Surrogate-model predictions

According to surrogate r²SCAN+rVV10, I41md NbP(001) on P3221 SiO2(10-11) (remark: this method failed a lab check: work of separation) has a work of separation of 3.2 J/m².
At the surrogate r²SCAN+rVV10 level, Pm-3m Cu3Au (111) covered by Fm-3m ScSe (100) shows a work of separation of 1.62 J/m².
According to surrogate r²SCAN+rVV10, I4/mmm NbGa3 (001) covered by C2/m Ni3Sn4 (100) has a work of separation of 2.74 J/m².
According to surrogate r²SCAN+rVV10, Im-3m Nb (110) covered by P6_3/mmc Ti3Al (10-10) has a work of separation of 4.02 J/m².
At the surrogate r²SCAN+rVV10 level, P6_3/mmc Dy (10-10) covered by P6_3/mmc Re (0001) shows a work of separation of 3.63 J/m².
According to surrogate r²SCAN+rVV10, Cr (110) deposited on Ti-terminated Ti3SiC2 (0001) (remark: this method has passed no lab check, and failed one on pairs that react) has a work of separation of 4.24 J/m².
At the surrogate r²SCAN+rVV10 level, P4/mmm CoPt (001) covered by Pmmn Cu3Ge (001) shows a work of separation of 3.7 J/m².
At the surrogate r²SCAN+rVV10 level, P-3m1 Ba3MgNb2O9 (01-11) covered by Pm-3m ZrRh3 (100) (remark: this method failed a lab check: work of separation) shows a work of separation of 2.65 J/m².